Estimated by a model fitted to DFT

{"formula": "monoclinic Ga2O3", "case": "C on Ga's site next to interstitial Ga", "xc": "ML-estimated HSE06", "remark": "shallow levels aren't counted", "position of the +1/0 level above the VBM [eV]": 3.85}